## β-Al1.25In0.25Ga0.5O3/β-(AlxGa1−x)2O3 (x = 0.125) on a (−201) β-Al0.25In0.5Ga1.25O3 substrate
an ML model of a dielectric-dependent hybrid + SOC results
remark: this method failed a lab check
hole barrier from the first layer into the second: -0.16 eV